Machine-learning estimates for possibly hypothetical materials (not first-principles results)

With ML-r²SCAN+rVV10, we obtain for Cd2Ge2SbP3 [#3] (calculated at 300 K) a thermal diffusivity due to phonons of 5 mm²/s.